# Properties predicted by machine learning for materials that may not exist

Pd$_2$Se(100) (Pnma) by ML-r2SCAN+rVV10 => surface energy σ 0.83 J/m2
Ga$_5$MgRh$_2$ (P6/mmm) by ML-r2SCAN meta-GGA => shear modulus μ 37.5 GPa